1. Na3Li3In2F12 garnet: ML-DFT (r2SCAN) predicted direct-gap volume deformation potential aV -2.1 eV
2. SiAlPN4 (R3): ML-DFT (r2SCAN) predicted direct-gap volume deformation potential aV -4.1 eV